monoclinic NiPtTe4 in C2/m
functional: ML-r2SCAN+rVV10
estimated Eg: 0.0 eV

Sn9Sb4As3 in P-3
functional: ML-r2SCAN+rVV10
shear modulus: 24 GPa